Machine-learning estimates, not calculations

Task: estimate the ML-predicted r2SCAN+rVV10 result for orthorhombic YSi(010) covered by cubic LuPd(110).
Answer: work of separation 1.7 J/m²

Q: What does ML-predicted r2SCAN+rVV10 give for monoclinic HfS3(001) covered by fcc Pd(111) (remark: this method failed a lab check: work of separation)?
A: The work of separation is 1.3 J/m².

Q: What does ML-predicted r2SCAN+rVV10 give for hexagonal CaAgP(10-10) covered by rock-salt TbN(100)?
A: The work of separation is 1.3 J/m².

Q: What does ML-predicted r2SCAN+rVV10 give for cubic SrF2(111) covered by CsCl-type ThTe(111) (remark: this method failed a lab check: work of separation)?
A: The work of separation is 0.7 J/m².

Task: estimate the ML-predicted r2SCAN+rVV10 result for P63/mmc V2AlC(0001) on P63/mmc Na3As(0001) (remark: this method failed a lab check: work of separation).
Answer: work of separation 1 J/m²

Task: estimate the ML-predicted r2SCAN+rVV10 result for cubic BAs(100) covered by tetragonal CuAu(001) (remark: this method failed a lab check: work of separation).
Answer: work of separation 2.5 J/m²

Q: What does ML-predicted r2SCAN+rVV10 give for R-3c GaF3(0001) on P3221 SiO2(10-10)?
A: The work of separation is 2 J/m².

Task: estimate the ML-predicted r2SCAN+rVV10 result for cubic ScN(100) covered by hexagonal Zr(0001) (remark: this method failed a lab check: work of separation).
Answer: work of separation 2.3 J/m²

Task: estimate the ML-predicted r2SCAN+rVV10 result for rhombohedral CaPtF6(01-12) covered by orthorhombic Ir2Si(001) (remark: this method failed a lab check: work of separation).
Answer: work of separation 0.9 J/m²

Task: estimate the ML-predicted r2SCAN+rVV10 result for Pnma PtSi(100) on Pn-3m Cu2O(111) (remark: this method failed a lab check: work of separation).
Answer: work of separation 2.2 J/m²

Q: What does ML-predicted r2SCAN+rVV10 give for tetragonal K2MgH4(001) covered by orthorhombic FeAl3Si2(110) (remark: this method failed a lab check: work of separation)?
A: The work of separation is 0.7 J/m².

Q: What does ML-predicted r2SCAN+rVV10 give for rhombohedral PdCoO2(01-12) covered by hexagonal PdTe(10-10)?
A: The work of separation is 1 J/m².

Task: estimate the ML-predicted r2SCAN+rVV10 result for F-43m ZnTe(110) on R-3m NaN3(01-12).
Answer: work of separation 0.2 J/m²

Q: What does ML-predicted r2SCAN+rVV10 give for perovskite SrBiO3(011) covered by columbite CaNb2O6(100)?
A: The work of separation is 1.4 J/m².

Task: estimate the ML-predicted r2SCAN+rVV10 result for Pt(111) on LiYF4(112) (scheelite structure) (remark: this method failed a lab check: a work of adhesion's change between two substrates).
Answer: work of separation 0.5 J/m²

Q: What does ML-predicted r2SCAN+rVV10 give for cubic Rb2PtCl6(111) covered by perovskite SrBiO3(011)?
A: The work of separation is 0.4 J/m².

Q: What does ML-predicted r2SCAN+rVV10 give for orthorhombic V3B4(110) covered by orthorhombic V2B3(010)?
A: The work of separation is 5.4 J/m².

Q: What does ML-predicted r2SCAN+rVV10 give for rhombohedral NaInSe2(10-14) covered by cubic ScPt(110) (remark: this method failed a lab check: work of separation)?
A: The work of separation is 1.2 J/m².

Task: estimate the ML-predicted r2SCAN+rVV10 result for orthorhombic BaSi2O5(100) covered by trigonal HfTe2(0001) (remark: this method failed a lab check: work of separation).
Answer: work of separation 0.2 J/m²

Task: estimate the ML-predicted r2SCAN+rVV10 result for orthorhombic IrSi(011) covered by fcc Ni(100).
Answer: work of separation 3.7 J/m²

Task: estimate the ML-predicted r2SCAN+rVV10 result for chalcopyrite CuBS2(101) covered by trigonal Se(10-10).
Answer: work of separation 0.6 J/m²

Q: What does ML-predicted r2SCAN+rVV10 give for α-Li3N(11-20) covered by orthorhombic YGe3(010) (remark: this method failed a lab check: work of separation)?
A: The work of separation is 2 J/m².

Task: estimate the ML-predicted r2SCAN+rVV10 result for trigonal ZrSe2(0001) covered by fcc Pt(111) (remark: this method failed a lab check: work of separation).
Answer: work of separation 1.1 J/m²

Q: What does ML-predicted r2SCAN+rVV10 give for hexagonal SrAs(10-10) covered by trigonal Ti2O(0001) (remark: this method failed a lab check: work of separation)?
A: The work of separation is 2.4 J/m².